Surrogate-model predictions

[estimated HSE06] β-Ga2O3 (C2/m), Sc on Ga's site next to interstitial O (remark: shallow levels aren't counted): +1/0 thermodynamic level (from VBM) = 1.38 eV
[surrogate r2SCAN] GaN (P63mc), interstitial Ta, q = +1, wurtzite: kinetic barrier to long-range diffusion = 1.52 eV